Values estimated by a neural network

With ML-r2SCAN+rVV10, we obtain for orthorhombic Bi3 Ca1 In3 Sr2 (Pmma, #51) an imaginary part of the interband dielectric function at 2 eV of 20.0. With ML-r2SCAN, we obtain for Tb5NiSn3 (P63/mcm) an imaginary part of the interband dielectric function at 2 eV of 15.9. With ML-r2SCAN, we obtain for hexagonal Au1 N1 Ti1 Y1 (P-6m2, #187) an imaginary part of the interband dielectric function at 2 eV of 13.3. With ML-r2SCAN+rVV10, we obtain for cubic Cu3 Se4 Ti1 (P-43m, #215) an imaginary part of the interband dielectric function at 2 eV of 1.60. Calculations on monoclinic In4 Pt4 Sc1 Y3 (Cc, #9) with ML-r2SCAN yield an imaginary part of the interband dielectric function at 2 eV of 17.9. Calculations on tetragonal Os1 Ru3 Sc20 Y12 (I4/mmm, #139) with ML-r2SCAN yield an imaginary part of the interband dielectric function at 2 eV of 15.3. With ML-r2SCAN, we obtain for tetragonal B2 Be1 Re2 (P4/mbm, #127) an imaginary part of the interband dielectric function at 2 eV of 24.4. Calculations on cubic Al1 Cu3 Nb2 (Im-3m, #229) with ML-r2SCAN yield an imaginary part of the interband dielectric function at 2 eV of 18.4. Calculations on Al2AgGe2 (P4/mbm) with ML-r2SCAN yield an imaginary part of the interband dielectric function at 2 eV of 31.6. Calculations on TiBa12 (I4/mmm) with ML-r2SCAN yield an imaginary part of the interband dielectric function at 2 eV of 9.0. With ML-r2SCAN+rVV10, we obtain for monoclinic Bi1 Se1 Te2 Y4 (P2/m, #10) an imaginary part of the interband dielectric function at 2 eV of 5.33. Calculations on orthorhombic Ni5 Sn1 Y6 (Cmmm, #65) with ML-r2SCAN yield an imaginary part of the interband dielectric function at 2 eV of 10.9. Calculations on orthorhombic B6 Eu3 Rh8 (Fmmm, #69) with ML-r2SCAN yield an imaginary part of the interband dielectric function at 2 eV of 18.4. With ML-r2SCAN, we obtain for Ta2Pt3C2 (Cmmm) an imaginary part of the interband dielectric function at 2 eV of 21.1. With ML-r2SCAN, we obtain for orthorhombic La1 Nb1 Pt1 Sr7 W6 (Cmmm, #65) an imaginary part of the interband dielectric function at 2 eV of 14.0. With ML-r2SCAN, we obtain for trigonal Ni2 Ti3 Zn1 (P-3m1, #164) an imaginary part of the interband dielectric function at 2 eV of 15.7. With ML-r2SCAN+rVV10, we obtain for orthorhombic Bi5 La2 Mg1 (Cmmm, #65) an imaginary part of the interband dielectric function at 2 eV of 20.5. With ML-r2SCAN, we obtain for orthorhombic Ag14 Au3 Cu7 Sr6 (Pmma, #51) an imaginary part of the interband dielectric function at 2 eV of 9.2. Calculations on monoclinic Ca2 Ge4 In2 Y1 (C2/m, #12) with ML-r2SCAN+rVV10 yield an imaginary part of the interband dielectric function at 2 eV of 21.3. With ML-r2SCAN+rVV10, we obtain for orthorhombic Ge1 Te3 (Cmcm, #63) an imaginary part of the interband dielectric function at 2 eV of 20.9. With ML-r2SCAN, we obtain for Hf4ZnC2In (P-6m2) an imaginary part of the interband dielectric function at 2 eV of 11.6. Calculations on Au3Zn2Ga (Cmcm) with ML-r2SCAN yield an imaginary part of the interband dielectric function at 2 eV of 17.5. Calculations on Ba3Ni2Zn4P6 (Immm) with ML-r2SCAN yield an imaginary part of the interband dielectric function at 2 eV of 6.15. With ML-r2SCAN, we obtain for Sc3Nb3Ga2Sn3C4 (P-3) an imaginary part of the interband dielectric function at 2 eV of 18.9. Calculations on monoclinic Cr1 Mo6 W2 (C2, #5) with ML-r2SCAN yield an imaginary part of the interband dielectric function at 2 eV of 31.0. With ML-r2SCAN, we obtain for orthorhombic Ac1 Au1 Pd4 (Cmmm, #65) an imaginary part of the interband dielectric function at 2 eV of 21.4. Calculations on tetragonal Ga5 Ir1 Sr1 (P4/mmm, #123) with ML-r2SCAN yield an imaginary part of the interband dielectric function at 2 eV of 22.2. With ML-r2SCAN, we obtain for trigonal Al2 B3 Co3 N3 Y1 (P-3m1, #164) an imaginary part of the interband dielectric function at 2 eV of 12.7. With ML-r2SCAN, we obtain for Ca5In10SbAs (I4/mcm) an imaginary part of the interband dielectric function at 2 eV of 22.7. With ML-r2SCAN, we obtain for tetragonal Al1 Hf2 In1 Pt9 Re1 Ti2 (P-4m2, #115) an imaginary part of the interband dielectric function at 2 eV of 25.2. With ML-r2SCAN, we obtain for monoclinic La1 Pd1 Y3 (C2/m, #12) an imaginary part of the interband dielectric function at 2 eV of 17.9. Calculations on orthorhombic Si6 Th5 (Cmmm, #65) with ML-r2SCAN yield an imaginary part of the interband dielectric function at 2 eV of 20.1.